Compound	Space group	Method	Density of states effective mass for electrons [m_e]
NaPbBiF8	I-4	ML-r²SCAN	3.5